ML-r2SCAN gives a MgCu3ZnSi(11-23) slab (R3m) a surface energy γ of 1.34 J/m2.
ML-r2SCAN+rVV10 with HSE06 band edges gives SnO2(101) covered by Pt(001) an n-type barrier height of 0.38 eV.
ML-r2SCAN gives CsVFeAg (C2) a predicted bandgap energy of 0.00 eV.
ML-r2SCAN predicts that HfB (hafnium monoboride) (I-4) has a plasma frequency ω_p of 3.41 eV.
ML-r2SCAN gives K in the Mo matrix (T = 850 K) a free energy of grain boundary segregation of -2.24 eV.
ML-r2SCAN+rVV10 gives M'-GdTaO4(11-1) with an anti-Ruddlesden-Popper Ca4P2O(001) overlayer, coincidence cell 4 (remark: this method failed a lab check) a work of interfacial separation of 0.95 J/m2.
ML-r2SCAN+U predicts that CoPdAs2O6 (Cmmm) has a conduction-band effective mass of 1.13 m_0.
an ML model of a learned potential gives a-Si13Se72Te15 a mass per unit volume of 4.04 g/cm3.